# Approximate values from a learned model for materials that may not exist

## 2L-STe
ML-r2SCAN+rVV10 results
remark: this method failed a lab check
W_sep: 0.329 J/m2

## NaTlSr2Mg4W2O8(PO4)4 (C2)
ML-r2SCAN+rVV10 results
incompressibility: 94 GPa

## monoclinic In3IrP4 (C2)
ML-HSE06 results
estimated electronic band gap: 0.13 eV

## tetragonal SrThCr2Se6 (I4/m), T = 300 K
ML-r2SCAN results
κL (isotopically pure): 1.40 W/m-K

## monolayer SnS on AuIn2(111)
ML-r2SCAN+rVV10 with HSE06 band edges results
remark: this method failed a lab check
barrier height ΦBn: 0.83 eV

## PbZr0.25Sn0.75O3/AgTaO3 on K0.5Ag0.5TaO3(001)
an ML model of a dielectric-dependent hybrid + spin-orbit coupling results
remark: this method failed a lab check
VBO (PbZr0.25Sn0.75O3 relative to AgTaO3): 0.03 eV

## Ni2IrB (Cmcm)
ML-r2SCAN results
formation energy per atom: -0.16 eV per atom

## orthorhombic CaFeIr (Imma), neutral vacancy on the Ca sublattice (V(Ca)), μ_Ca at the Ca-rich limit
ML-r2SCAN results
E_form: 2.43 eV

## LaInSb2S6 (P21212), (100) surface
ML-r2SCAN+rVV10 results
ionisation energy: 5.77 eV

## Sc4Mo2Ga3C3 (C2/c)
ML-r2SCAN results
estimated electronic band gap: 0.00 eV

## CsB2S3 (Pmmn)
ML-r2SCAN results
shear modulus: 8.2 GPa

## film of hexagonal Sr (0001) on monoclinic As2Te3 (100)
ML-r2SCAN+rVV10 results
remark: this method failed a lab check
ideal work of separation: 1.89 J/m2

## monoclinic La2IrPd3 (C2/c)
ML-PBEsol + spin-orbit coupling results
electron-phonon resistivity at 300 K: 68 uOhm cm

## Ti4AuZnC2 (P-6m2)
ML-r2SCAN results
plasma energy ħω_p: 3.31 eV

## P42/mnm GeO2(100) on P63mc BeO(10-10)
ML-r2SCAN+rVV10 with HSE06 band edges results
VBO (GeO2 relative to BeO): -0.75 eV

## tetragonal NiPt (P4/mmm), neutral vacancy on the Ni sublattice (V(Ni)), μ_Ni at the Ni-rich limit
ML-r2SCAN results
E_form: 1.10 eV

## ReSi/ZnO (0001) interface
ML-r2SCAN results
areal energy density of the interface: -0.59 J/m2

## trigonal Ca2YC2 (0001) (P-3m1)
ML-r2SCAN+rVV10 results
electron work function: 3.43 eV

## Ta4Pd3Au2 (I4/mmm), (301) surface
ML-r2SCAN results
electron work function: 4.67 eV

## orthorhombic V9Ni2Sb8Au (Pnnm)
ML-r2SCAN results
plasma energy ħω_p: 1.61 eV

## rhombohedral Y2ScO3N (R3m)
ML-r2SCAN results
hole effective mass mh*: 2.39 m_e

## monoclinic Na4Te3H9C8N13 (Pc)
ML-r2SCAN+rVV10 results
remark: without LO-TO splitting
highest optical phonon frequency at Γ: 3600 cm⁻¹

## Tl3USe4 (P2/c)
ML-r2SCAN+rVV10 results
electron effective mass m*: 7.3 m_e

## a-Sr0.9Sc0.1O1.05 on Si
ML-r2SCAN with hybrid band edges results
remark: a learned potential made the glass; this method failed a lab check
conduction band discontinuity (barrier for electrons): 0.92 eV